According to ML-r²SCAN, the (20-1) surface of MgSiAsN [Cc] (from the bulk band edges) has an E$_{vac}$ − E$_{VBM}$ of 5.11 eV.
At the ML-r²SCAN level, the (11-20) face of TaCu$_{3}$TeS$_{3}$ [R3m] (from the bulk band edges) shows an E$_{vac}$ − E$_{VBM}$ of 4.64 eV.
At the ML-HSE06 level, the (10-12) face of TiCrCuO$_{4}$ [P31m] (from the bulk band edges) shows an E$_{vac}$ − E$_{VBM}$ of 5.73 eV.
According to ML-r2SCAN+rVV10, the (100) surface of HfCl4 [P2/c] (from the bulk band edges) has an E$_{vac}$ − E$_{VBM}$ of 8.19 eV.